# Neural-network predictions for known or invented materials (not simulated directly)

[ML-r2SCAN+U+rVV10] Se2MnI6 in P-31m, no. 162: effective mass (holes) = 1.82 m₀
[ML-DFT (r2SCAN)] Li3Al3O4(OH)4 in Cc, no. 9: effective mass (holes) = 10.9 m₀
[an ML model of a calculation of effective masses (r2SCAN on HSE06's structure, without spin-orbit coupling)] CaSn2Po3Te3Pb3 in C2/m, no. 12: average hole effective mass = 0.136 m₀
[ML-DFT (r2SCAN)] CuZn2(PO4)2 in P-1, no. 2: effective mass (holes) = 5.9 m₀
[ML-r2SCAN+rVV10] Cs2SrScCdI9 in P-3m1, no. 164: effective mass (holes) = 1.42 m₀
[ML-r2SCAN+rVV10] CdH3SBr3 in Cm: effective mass (holes) = 2.22 m₀
[ML-r2SCAN+rVV10] RuSnPSe3 in P-1, no. 2: effective mass (holes) = 0.91 m₀
[ML-r2SCAN+rVV10] CaAl3(NO2)F12 in R-3m, no. 166: effective mass (holes) = 12.4 m₀
[ML-r2SCAN+U] CeCr(PO4)2 in P-3, no. 147: effective mass (holes) = 24.6 m₀
[ML-r2SCAN+rVV10, averaged at 300 K] Ra3Mn2O8 in R-3m, no. 166: average hole effective mass = 5.8 m₀
[ML-r2SCAN+U] Ba2Na4Ti3CuAg2O12 in P2/m, no. 10: effective mass (holes) = 4.0 m₀
[ML-DFT (r2SCAN)] NaP5O8 in P-1: effective mass (holes) = 2.56 m₀
[ML-DFT (r2SCAN)] Al2(NH)(NH2)N in P21: effective mass (holes) = 2.51 m₀
[ML-DFT (r2SCAN)] Cd(SCN)F in Pnma, no. 62: effective mass (holes) = 1.67 m₀
[ML-DFT (r2SCAN)] TaVAg2GeO8 in Imma, no. 74: effective mass (holes) = 3.6 m₀
[ML-r2SCAN+rVV10] C15H11N3O3 in Cc, no. 9: effective mass (holes) = 9.1 m₀
[ML-r2SCAN+rVV10] ordered YSn1.5Ge0.5I3Br4 in C2/m, no. 12: effective mass (holes) = 1.12 m₀
[ML-DFT (r2SCAN)] AlGaPN in P1, no. 1: effective mass (holes) = 0.63 m₀
[ML-DFT (r2SCAN)] ErAsS4 in I41/acd: effective mass (holes) = 1.51 m₀
[ML-DFT (r2SCAN)] Rb2GdGaSi4O12 in C2/c, no. 15: effective mass (holes) = 9.7 m₀
[ML-r2SCAN, without spin-orbit coupling, averaged at 300 K, over all directions] SiTeO in P-1, no. 2: average hole effective mass = 0.80 m₀
[ML-DFT (r2SCAN)] CdIn2S4 in Fd-3m, no. 227: effective mass (holes) = 1.40 m₀
[ML-DFT (r2SCAN)] MgCd2P2 in P-3m1: effective mass (holes) = 0.51 m₀
[ML-DFT (r2SCAN)] La3Ga5TaO14 in C2: effective mass (holes) = 10.2 m₀
[ML-r2SCAN+U] Li4ScCr3Si4O16 in P2, no. 3: effective mass (holes) = 12.2 m₀
[ML-r2SCAN+rVV10] C6H14ClNO in P21, no. 4: effective mass (holes) = 11.2 m₀
[ML-r2SCAN+U] KBa2UO5 in Immm, no. 71: effective mass (holes) = 33 m₀
[ML-r2SCAN+rVV10] Gd2CdSe4 in Fd-3m: effective mass (holes) = 0.87 m₀
[ML-r2SCAN+rVV10] Na2SrMgB2O6 in P-1, no. 2: effective mass (holes) = 4.1 m₀
[ML-DFT (r2SCAN)] ordered MgSe0.5S0.5 in Pnma, no. 62: effective mass (holes) = 1.24 m₀
[an ML model of a calculation of effective masses (r2SCAN on HSE06's structure, without spin-orbit coupling)] LiCaGaO3 in Cmc21: average hole effective mass = 3.5 m₀
[ML-DFT (r2SCAN)] Na3Sc3Te2O12 in Ia-3d, no. 230: effective mass (holes) = 6.2 m₀